Surrogate-model predictions for possibly hypothetical materials (not simulated directly)

[ML-r²SCAN+rVV10] Rb2Sr5Y2P10 [R-3m], temperature: 300: isotropic average of the lattice thermal conductivity tensor at 300 K without isotopic disorder (phonon Boltzmann equation, r2SCAN meta-GGA) = 2.65 W/(m·K)
[ML-r2SCAN meta-GGA] MnPd3Pt4 [I4/mmm, tetragonal]: shear elastic modulus = 71 GPa
[ML-r2SCAN meta-GGA] CaYMg2Au4 [R-3m, rhombohedral]: Drude plasma energy ħΩ_p = 5.67 eV
[ML-r2SCAN meta-GGA] OsGaAl2 [P42/mnm, tetragonal], (110) surface: VBM depth below vacuum = 4.50 eV
[ML-r²SCAN+rVV10 with HSE06 band edges] Ta3Al2C(110) on top of AlSb(110) (remark: this method failed a lab check): Ec − EF at the interface = 0.95 eV
[ML-r2SCAN meta-GGA] LiZnCdAlS4 [Pc, monoclinic]: r2SCAN electronic dielectric constant = 4.65
[ML-RPBE] La13TiSn7Se7 [C2, monoclinic], (100) surface: ΔE_H (RPBE) = -0.24 eV
[ML-RPBE] Ca2Rh7 [R-3m], (0001) surface: ΔE_O (RPBE) = -0.20 eV